A fitted model's guesses for materials that may not exist.

crystal  symmetry  functional  remark  result
Pt₂ZnLa₂Si  P4/mmm  ML-GGA-PBEsol  -  predicted band gap 0.0 eV
CuCl₂  P4₂/mnm  ML-r2SCAN+U  without LO-TO splitting  highest zone-center phonon frequency 309 cm-1